Surrogate-model predictions

Calculations on the 1NN complex of substitutional Ti on the Zn site with one Zr atom in place of a host Zn atom in wurtzite ZnO (space group P63mc) with estimated HSE06 yield an energy lowering upon pairing, Ti_Zn(+1) + Zr_Zn(+2) → Ti_Zn–Zr_Zn(+3) of -0.84 eV. Calculations on a Zn_Al substitution paired with a Mn atom at an interstitial site in wurtzite AlN (space group P63mc) with surrogate HSE06 yield a binding energy (positive if they attract) (between neutral defects) of 3.43 eV. With surrogate HSE06, we obtain for a nearest-neighbor pair of substitutional cadmium on the gallium sublattice and beryllium on the gallium site in CuAu-type InGaAs2 (an ordered alloy) a pair binding energy for a Fermi level at the conduction band's bottom of -0.24 eV. With ML-predicted HSE06, we obtain for Fe in place of one Ga atom next to O at a Sb site in zinc-blende GaSb a binding energy when E_F lies at the conduction band's bottom of 0.27 eV. With estimated HSE06, we obtain for Zn occupying one Y site in the first coordination shell of one Be atom in place of a host Y atom in bixbyite Y2O3 (remark: shallow levels aren't counted) a thermodynamic charge transition level (0/-1) from the valence band of 1.55 eV. Calculations on Mn replacing a Hf atom beside Ga at a Hf site in HfZrO4 (space group Pc) (an ordered alloy) with estimated HSE06 (remark: shallow levels aren't counted) yield a 0/-1 thermodynamic level (from VBM) of 1.25 eV. With ML-HSE06, we obtain for the O_N-O_i complex in hexagonal GaN a neutral complex dissociation energy of 1.36 eV. With ML-HSE06, we obtain for F occupying one N site immediately neighbouring the F-on-N substitution in bulk hexagonal BN a binding energy for E_F pinned at mid-gap of 0.99 eV. With ML-estimated r2SCAN, we obtain for migration of interstitial Fe in Al2O3 (space group C2/m) (θ-phase, charge 0) a migration energy of 0.17 eV. With estimated HSE06, we obtain for the C_O substitutional defect adjacent to the Si vacancy in low quartz (SiO2) (remark: shallow levels aren't counted) a ε(-1/-2) above the valence band maximum of 5.42 eV. Calculations on Sn on C's site next to interstitial Co in 3C-SiC with ML-predicted HSE06 yield a binding energy in the neutral charge state of 0.26 eV. With ML-predicted r2SCAN, we obtain for interstitial Sb diffusion in ZrSiO4 (space group I41/amd) (zircon-type, charge +5) an activation energy for migration of 1.83 eV.